Surrogate-model predictions

ML-predicted r²SCAN+rVV10 gives hexagonal Tc(10-11)/orthorhombic CuSe2(010) a separation work of 3.1 J/m^2.
ML-predicted r²SCAN+rVV10 gives orthorhombic Na2PtO2(011)/tetragonal BAsO4(100) a separation work of 0.7 J/m^2.